Estimates for ideal, clean interfaces

estimated r2SCAN+rVV10 gives vanadium(110)/Zr-terminated strontium zirconate (010) (remark: this method failed a lab check: a work of adhesion's change between two substrates) a separation work of 2.1 J m⁻².

estimated r2SCAN+rVV10 predicts that Pmn21 Cu2CdSiSe4(010) on P63/mmc SrAgP(0001) has an ideal work of separation (W_sep) of 0.73 J m⁻².

estimated r2SCAN+rVV10 gives TaRu(101) on a molybdenum(110) substrate an ideal work of separation (W_sep) of 5.86 J m⁻².

estimated r2SCAN+rVV10 gives Pm-3n V3Sb(111) on P6322 Ni3N(0001) an ideal work of separation (W_sep) of 4.86 J m⁻².

estimated r2SCAN+rVV10 gives Pm-3m MgPd(100) on Pm-3m ScPt(110) an ideal work of separation (W_sep) of 3.12 J m⁻².

estimated r2SCAN+rVV10 gives Sr2GeSe4(010) on a scandium tantalate (110) substrate an ideal work of separation (W_sep) of 0.78 J m⁻².

estimated r2SCAN+rVV10 gives palladium silicide (11-21) on a hafnium(10-11) substrate an ideal work of separation (W_sep) of 3.99 J m⁻².

estimated r2SCAN+rVV10 predicts that Ir3Si4(100) on a potassium fluoride (100) substrate (remark: this method failed a lab check: work of separation) has an ideal work of separation (W_sep) of 0.56 J m⁻².

estimated r2SCAN+rVV10 predicts that nickel arsenide (10-11) on a LiPb(10-11) substrate has an ideal work of separation (W_sep) of 1.81 J m⁻².

estimated r2SCAN+rVV10 gives tantalum hemicarbide (10-10) on a ruthenium dioxide (110) substrate an ideal work of separation (W_sep) of 5.9 J m⁻².

estimated r2SCAN+rVV10 gives Ce(111) on B-ended ScB2(11−21) (aluminium diboride structure) (remark: this method has passed no lab check, and failed one on pairs that react) a separation work of 4.02 J m⁻².

estimated r2SCAN+rVV10 gives Ca4Sb2O(001) on a tristrontium silicate (101) substrate an ideal work of separation (W_sep) of 1 J m⁻².

estimated r2SCAN+rVV10 predicts that LaPd3(111) on a neodymium monoselenide (100) substrate has an ideal work of separation (W_sep) of 1.67 J m⁻².

estimated r2SCAN+rVV10 gives Cmcm ZrSi(010) on Pm-3m CsAu(100) (remark: this method failed a lab check: work of separation) an ideal work of separation (W_sep) of 1.1 J m⁻².

estimated r2SCAN+rVV10 gives Pnma SrNbO3(010) on Cmcm ZrSi2(010) an ideal work of separation (W_sep) of 2.55 J m⁻².

estimated r2SCAN+rVV10 gives Pm-3m KMgH3(110) on P63/mmc AgAlO2(10-10) an ideal work of separation (W_sep) of 0.75 J m⁻².

estimated r2SCAN+rVV10 gives scandium monogermanide (010) on a Ca3BN3(110) substrate (remark: this method failed a lab check: work of separation) an ideal work of separation (W_sep) of 1.21 J m⁻².

estimated r2SCAN+rVV10 gives gallium phosphide (110) on a gold(I) bromide (001) substrate an ideal work of separation (W_sep) of 0.18 J m⁻².

estimated r2SCAN+rVV10 gives niobium(110) on a tetraindium tritelluride (010) substrate (remark: this method failed a lab check: work of separation) an ideal work of separation (W_sep) of 1.18 J m⁻².

estimated r2SCAN+rVV10 gives LaRu2(111) on a boron suboxide (0001) substrate (remark: this method failed a lab check: work of separation) an ideal work of separation (W_sep) of 4.02 J m⁻².

estimated r2SCAN+rVV10 gives SrSn(001) on an aluminum nitride (10-10) substrate (remark: this method failed a lab check: work of separation) an ideal work of separation (W_sep) of 1.18 J m⁻².

estimated r2SCAN+rVV10 predicts that titanium silicon carbide (0001) on a Hf5Si3(10-10) substrate has an ideal work of separation (W_sep) of 4.04 J m⁻².

estimated r2SCAN+rVV10 gives I-42m Ag2ZnSnS4(001) on Fm-3m MnSe(100) an ideal work of separation (W_sep) of 0.77 J m⁻².

estimated r2SCAN+rVV10 predicts that NbIr(110) on a NdGa2(10-12) substrate has an ideal work of separation (W_sep) of 3.34 J m⁻².

estimated r2SCAN+rVV10 predicts that ruthenium dioxide (101) on a silicon(100) substrate (remark: this method failed a lab check: work of separation) has an ideal work of separation (W_sep) of 2.9 J m⁻².

estimated r2SCAN+rVV10 gives Ti5Si4(001) on a lanthanum antimonide (100) substrate an ideal work of separation (W_sep) of 1.82 J m⁻².

estimated r2SCAN+rVV10 gives TiAl(101) on MoB(112) (α-MoB structure) (remark: this method has passed no lab check, and failed one on pairs that react) a separation work of 4.23 J m⁻².

estimated r2SCAN+rVV10 predicts that molybdenum(110) on a HoTl(111) substrate has an ideal work of separation (W_sep) of 2.97 J m⁻².

estimated r2SCAN+rVV10 predicts that discandium carbide (0001) on a boron phosphide (111)A substrate (remark: this method failed a lab check: work of separation) has an ideal work of separation (W_sep) of 4.48 J m⁻².

estimated r2SCAN+rVV10 predicts that lithium(110) on a cubic strontium zirconate (100) substrate (remark: this method failed a lab check: work of separation) has an ideal work of separation (W_sep) of 1.08 J m⁻².

estimated r2SCAN+rVV10 gives tetragonal molybdenum dioxide (101) on a trinickel boride (010) substrate an ideal work of separation (W_sep) of 2.84 J m⁻².

estimated r2SCAN+rVV10 predicts that Cu3Au(111)/C54-type titanium disilicide (111) (remark: this method has passed no lab check, and failed one on pairs that react) has a separation work of 2.56 J m⁻².